Calculated results with some random noise added

formula  symmetry  system  method  remark  result
β-Ga2O3  -  Be atom occupying a Ga site paired with C substituting for O  approximate HSE06  Be_Ga–C_O(+5) has rearranged away from the named sites; Be_Ga–C_O(+5) may not be converged  energy of the +5/+3 transition above the valence band top 2.37 eV
C  Fd-3m  Mn migration by the interstitial mechanism, diamond-cubic, charge +1  approximate HSE06  -  migration energy (in all three dimensions) 1.81 eV
germanium  -  In on Ge's site next to In on Ge's site  approximate HSE06  -  complex binding energy, In_Ge(-1) + In_Ge(-1) → In_Ge–In_Ge(-2) -0.69 eV
bixbyite Y2O3  -  F_O substitutional defect as a nearest neighbour of the N_O substitutional defect  approximate HSE06  -  ε(+3/+1) referenced to the valence band edge 1.38 eV